Estimated by a model fitted to DFT

{"formula": "NbRh3(110) [Pm-3m] with an Ir(110) [Fm-3m] overlayer", "xc": "ML-predicted r²SCAN+rVV10", "work of separation (WoS) [J m-2]": 7.1}
{"formula": "FeSe2(001) [Pnnm] with a Sn(100) [I4_1/amd] overlayer", "xc": "ML-predicted r²SCAN+rVV10", "remark": "this method failed a lab check: work of separation", "work of separation (WoS) [J m-2]": 1.1}
{"formula": "CdGeAs2(110) [I-42d] with an ErAuSn(110) [F-43m] overlayer", "xc": "ML-predicted r²SCAN+rVV10", "work of separation (WoS) [J m-2]": 1.6}
{"formula": "CaCl2(100) [Pnnm] with a Pt(100) [Fm-3m] overlayer", "xc": "ML-predicted r²SCAN+rVV10", "remark": "this method failed a lab check: work of separation", "work of separation (WoS) [J m-2]": 0.8}